Properties predicted by machine learning for real and hypothetical materials.

Within ML-r2SCAN meta-GGA, Zn2SiSe4 (Pnma) (at 300 K) is found to have a κph ∥ c of 5.0 W/(m·K).
manganese metavanadate (Pbcn) (at 300 K) was studied in ML-r²SCAN+U, where its κph ∥ c equals 7.0 W/(m·K).